Calculated results with some random noise added

Ca at a site normally held by La directly beside substitutional N on the O site in rhombohedral LaAlO3 was studied in approximate HSE06 (remark: Ca_La–N_O(+6) may not be converged), where its Fermi-level-dependent binding energy at the valence band's top equals 2.1 eV.

A Ge_Al substitution beside B in place of one Al atom in wurtzite AlN was studied in approximate HSE06, where its energy gain upon B_Al(0) + Ge_Al(-1) → B_Al–Ge_Al(-1) equals 0.63 eV.

Carbon in place of one oxygen atom next to magnesium replacing a hafnium atom in ferroelectric orthorhombic HfO2 was studied in approximate HSE06, where its binding energy for E_F pinned at the conduction band's bottom equals -1.6 eV.

The nearest-neighbour pair of the Li-on-Zn substitution and the F-on-O substitution in InGaZnO4 (space group P2/m) (an ordered alloy) was studied in approximate HSE06, where its complex binding energy, F_O(+1) + Li_Zn(0) → F_O–Li_Zn(+1) equals 0.68 eV.

The 1NN complex of a vacancy on the S sublattice with the S vacancy in zinc-blende ZnS was studied in approximate HSE06, where its Fermi-level-dependent binding energy at the valence band's top equals -1.52 eV.

Within approximate HSE06, a complex of Mg on the Si site and substitutional Ti on the Si sublattice in β-Si3N4 is found to have an energy lowering upon pairing, Mg_Si(-1) + Ti_Si(0) → Mg_Si–Ti_Si(-1) of 0 eV.

Within approximate HSE06, Sn in place of one In atom beside Mg on the In site in bixbyite In2O3 (space group Ia-3) is found to have a pair binding energy (Mg_In(-1) + Sn_In(+1) → Mg_In–Sn_In(0)) of 0.68 eV.

The N_O-H_i complex in theta-Al2O3 (space group C2/m) was studied in approximate HSE06, where its complex binding energy with E_F at the valence band's top equals -1.05 eV.